Cu2CdGeTe2O2 (R3) was studied in ML-DFT-r2SCAN, where its average energy of the polar longitudinal-optic modes equals 28.3 meV. Within ML-DFT-r2SCAN, Al3O4Br (Cmcm) is found to have an average energy of the polar longitudinal-optic modes of 73.1 meV. Within ML-r2SCAN+rVV10 and r2SCAN, Ba3Ra2HfAlPS11 (Pnma) is found to have an average energy of the polar longitudinal-optic modes of 25.2 meV. Sr2Ti7O16 (R-3) was studied in ML-DFT-r2SCAN, where its average energy of the polar longitudinal-optic modes equals 82.2 meV.